TcMoIr3 [P-31c], (0001)-oriented surface; ML-r2SCAN; work function: 5.14 eV
NiCu2Mg5 [I4/mmm], (101)-oriented surface; ML-r2SCAN; work function: 3.60 eV
SmPt2Al3 [P6/mmm], (20-21)-oriented surface; ML-r2SCAN; work function: 3.98 eV
Ti8Ga2N3 [Pm-3m], (310)-oriented surface; ML-PBEsol; work function: 3.64 eV
CaZn13 [Fm-3c], (100) surface; ML-r2SCAN; work function: 3.79 eV
Ir3Pt [Pmmn], (001)-oriented surface; ML-r2SCAN; work function: 5.59 eV
ZrIr2Pd6 [P-31m], (10-12)-oriented surface; ML-r2SCAN; work function: 4.87 eV
Zn4In3Pb [I4/mmm], (213)-oriented surface; ML-r2SCAN; work function: 4.05 eV
Y2MgAu4In [P4/mmm], (103)-oriented surface; ML-r2SCAN; work function: 3.69 eV
MgCuIr [Imma], (001) surface; ML-r2SCAN; work function: 4.12 eV
Ag11Sb3 [I4/mcm], (211) surface; ML-PBEsol; work function: 4.49 eV
La6AgAl5 [Cmmm], (111)-oriented surface; ML-r2SCAN; work function: 3.01 eV